Calculated results with some random noise added

With approximate HSE06, we obtain for scandium substituting for hafnium in monoclinic HfO2 (remark: the host may rearrange around Sc_Hf(+1)) a transition level for +1/0 relative to the VBM of -0.06 eV.

With approximate HSE06, we obtain for the B_Si-P_Si complex in 4H-SiC a binding energy with pair and constituents neutral of 3.15 eV.

With approximate HSE06, we obtain for the Ta_Hf substitutional defect adjacent to a single Zr vacancy in Hf0.5Zr0.5O2 in hafnia's polar orthorhombic form, with Hf and Zr in alternate (001) planes (remark: some electrons of Ta_Hf–v_Zr(-7) may be the host's own; Ta_Hf–v_Zr(-7) may not be converged; Ta_Hf–v_Zr can rearrange into a lower defect) a -4/-7 transition level relative to the CBM (downward) of -0.05 eV.

Calculations on a single Si atom replacing Al immediately neighbouring substitutional Zn on the Al site in α-Al2O3 with approximate HSE06 yield a Fermi-level-dependent binding energy at the valence band's top of -0.16 eV.

Calculations on Ga on the As sublattice in the first coordination shell of an interstitial H atom in zinc-blende GaAs with approximate HSE06 yield a transition level above valence band (0/-1) of 0.79 eV.

Calculations on the S_O-S_O complex in wurtzite ZnO with approximate HSE06 yield a binding energy associated with S_O(0) + S_O(0) → S_O–S_O(0) of -0.04 eV.

With approximate r2SCAN, we obtain for the 0 state of Cu in interstitial configuration in bulk hexagonal BN (unpaired electrons: 1) a hopping barrier for long-range diffusion (within the (0 0 1) plane) of 0.04 eV.

Calculations on a Ge atom occupying an Al site next to a vacancy on the Al site in w-AlN with approximate HSE06 (remark: v_Al can rearrange into a lower defect) yield a binding energy (attraction positive) for Ge_Al(+1) + v_Al(-2) → Ge_Al–v_Al(-1) of 1.2 eV.

Calculations on a Si atom occupying a Sb site paired with a V_Ga vacancy in zinc-blende GaSb (space group F-43m) with approximate HSE06 (remark: Si_Sb–v_Ga can rearrange into a lower defect) yield a binding energy (positive if they attract) (Fermi level at the valence band's top) of -0.08 eV.

With approximate HSE06, we obtain for a single O vacancy and the Ti-on-Hf substitution on neighbouring sites in HfSiO4 (space group I41/amd) a binding energy (positive if they attract) (Ti_Hf(0) + v_O(+2) → Ti_Hf–v_O(+2)) of 0.62 eV.

Calculations on In(i)(+1) in Si3N4 (β-phase) with approximate HSE06 yield a migration enthalpy (along [0 0 1]) of 0.08 eV.

With approximate HSE06, we obtain for a nearest-neighbor pair of a Co_i interstitial and Zn on the Si site in silicon a binding energy (positive if they attract) (Zn_Si(-1) + Co_i(+1) → Zn_Si–Co_i(0)) of 1.13 eV.